{"formula": "Al(001)/CeO2(111) interface", "xc": "ML-r2SCAN+rVV10 with HSE06 band edges", "n-type barrier height [eV]": 0.7}